Surrogate-model predictions

compound & space group & system & method & remark & result \\
\hline
zircon-type HfSiO$_4$ & - & pair made of a F interstitial and Sr at the Hf position & ML-HSE06 & shallow levels aren't counted & (0/−) thermodynamic transition level above the valence band edge 1.02 eV \\
Si & - & pair made of a Na interstitial and substitutional Pd & surrogate HSE06 & - & E$_{bind}$ (energy cost of separating the pair) for neutral defects 0.86 eV \\
AlN & - & pair made of a missing N atom and Sb at the Al position & ML-predicted HSE06 & - & E$_{bind}$ (energy cost of separating the pair) for Fermi level at the conduction band minimum 3.57 eV \\
beta-Ga$_2$O$_3$ & C2/m & pair made of a Cu interstitial and F at the O position & estimated HSE06 & shallow levels aren't counted & (3+/2+) thermodynamic transition level above the valence band edge 1.46 eV \\
InGaZnO$_4$ & P2/m & pair made of a missing Zn atom and Si at the Ga position, atomically ordered alloy & ML-predicted HSE06 & - & E$_{bind}$ (energy cost of separating the pair) for Fermi level in the middle of the gap 0.9 eV \\
rutile GeO$_2$ & P4$_2$/mnm & pair made of a missing Ge atom and S at the O position & estimated HSE06 & - & E$_{bind}$ (energy cost of separating the pair) for (S$_{O}$-V$_{Ge}$)′ from S$_{O}^{×}$ + V$_{Ge}$′ 3.99 eV \\
GaN & - & pair made of a Cu interstitial and Be at the Ga position & ML-predicted HSE06 & - & E$_{bind}$ (energy cost of separating the pair) for (Be$_{Ga}$-Cu$_{i}$)$^{•}$ from Be$_{Ga}$′ + Cu$_{i}^{••}$ 2.07 eV \\
rock-salt ZrN & Fm$\bar{3}$m & migration of the Mg$_{N}$–V$_{N}$ pair & ML-r2SCAN & - & migration barrier 3.79 eV \\
ZnTe & - & pair made of Ti at the Zn position and Cl at the Te position & estimated HSE06 & - & E$_{bind}$ (energy cost of separating the pair) for (Cl$_{Te}$-Ti$_{Zn}$)$^{••}$ from Cl$_{Te}^{•}$ + Ti$_{Zn}^{•}$ -0.01 eV \\
ordered ferroelectric HfZrO$_4$ & Pc & Al interstitial migration, q = +1 & ML-predicted r2SCAN & - & migration barrier 1.97 eV \\
zinc-blende SiC & - & pair made of Ge at the Si position and As at the Si position & ML-estimated HSE06 & - & E$_{bind}$ (energy cost of separating the pair) for (As$_{Si}$-Ge$_{Si}$)$^{•}$ from As$_{Si}^{•}$ + Ge$_{Si}^{×}$ -0.05 eV \\
monoclinic HfO$_2$ & - & pair made of Na at the Hf position and La at the Hf position & ML-HSE06 & - & E$_{bind}$ (energy cost of separating the pair) for neutral defects 0.99 eV \\